ML-r2SCAN gives LaMgSi<sub>2</sub>Al<sub>2</sub> [P-3m1, trigonal] a Drude plasma frequency of 5.0 eV.

ML-r²SCAN+U+rVV10 predicts that RbCdBr<sub>3</sub> [C2/c, monoclinic] has an electron effective mass of 0.4 m₀.

ML-r²SCAN+rVV10 with HSE06 band edges predicts that Ni (001) bonded to rutile-type ZnF<sub>2</sub> (110) has an electron barrier height of 1.7 eV.

ML-r²SCAN on a learned potential's paths gives vacancy-mediated O self-diffusion in SrNb<sub>2</sub>O<sub>5</sub> [I4/mmm, tetragonal] (path: the easiest) a migration barrier of 1.1 eV.